Compound; Space group; Case; Method; Remark; Result
AlCa2NbO6; No. 12; -; ML-GW (G₀W₀@r2SCAN); -; estimated E_g 5.5 eV
CaO6Si2Sr; No. 15; V_Si center; ML-HSE06; further charges may be stable; (+1/0) thermodynamic transition level above the valence band edge 1.5 eV
Sr4OCl6; P63mc; (10-10) surface, from the bulk band edges; ML-HSE06; -; E_vac − E_VBM 7.5 eV
Cu(111) on SiO2(100) (rutile structure); -; -; ML-r2SCAN+rVV10 with HSE06 band edges; -; Schottky barrier to the conduction band 2.5 eV
tetragonal Cu2CdSiTe4(001) covered by double perovskite Ca3WO6(001); -; -; ML-r2SCAN+rVV10; this method failed a lab check; work of separation (WoS) 0.8 J m⁻²
As0.23Sb0.11Te0.06Se0.6 glass; -; -; ML-r2SCAN+D3; a learned potential made the glass; formation energy per atom (ΔE_f) 0.0 eV per atom
Ag5F15Fr3; No. 140; -; ML-r2SCAN+U; -; formation energy -1.8 eV per atom
B6In4O35Si10; No. 117; -; ML-HSE06; -; low-frequency dielectric constant 6.1